Learned estimates of DFT results for possibly hypothetical materials (not calculations):

compound & symmetry & theory & estimated band gap [eV] \\
\hline
Mg$_{9}$Al$_{2}$P$_{8}$ & Cc, monoclinic & ML-GW (G0W0 from HSE06) & 2.57 \\